Q: What does ML-DFT (PBEsol) give for LaTa4Cd3Ag2 (space group P-31m)?
A: The G-modulus is 31.5 GPa.

Task: estimate the ML-r2SCAN meta-GGA result for a (211) slab of Sr3Ca3MgPd2 (space group Ia-3d).
Answer: work function φ 2.68 eV

Task: estimate the ML-r2SCAN on a learned potential's paths result for Mn migration by the vacancy mechanism in LiLu4Mn2CrS10 (space group Fd-3m) (charge: 1, path: the easiest).
Answer: barrier height for migration 1.03 eV

Task: estimate the ML-r2SCAN+rVV10 with HSE06 band edges result for 6H SiC(10-10) covered by VRh3(110) (remark: this method failed a lab check).
Answer: n-type SBH 1.60 eV

Task: estimate the ML-r2SCAN+rVV10 result for C20H20Cu5N6O14 (space group P-1).
Answer: hole mass 15.6 m_0

Q: What does ML-r2SCAN+rVV10 give for C2H4S5NaO6 (space group P3)?
A: The hole mass is 10.1 m_0.

Task: estimate the ML-r2SCAN+rVV10 result for V3S(110) on top of triclinic HfZrO4(001) [baddeleyite (001)] (remark: this method failed a lab check).
Answer: work per unit area to separate the interface into two free surfaces 2.13 J m-2

Task: estimate the ML-r2SCAN meta-GGA result for Sc2MoO6 (space group P-31m).
Answer: isotopically pure average lattice thermal conductivity at 300 K (r2SCAN, BTE) 6.3 W/m·K

Q: What does ML-r2SCAN+rVV10 give for Bi3BS6 (space group Cmc21)?
A: The bulk modulus B0 is 56 GPa.

Q: What does ML-r2SCAN with HSE06's shift give for amorphous Hf56Al44 oxynitride with 12% N (remark: a learned potential made the glass; this method failed a lab check)?
A: The estimated Tauc bandgap Eg is 4.55 eV.

Q: What does ML-r2SCAN+rVV10 give for Rb2CdCl3F (space group Immm)?
A: The ΔHf is -2.18 eV/atom.

Task: estimate the ML-r2SCAN+rVV10 with HSE06 band edges result for GaP(110) covered by Ti(0001) (remark: this method failed a lab check).
Answer: n-type SBH 1.05 eV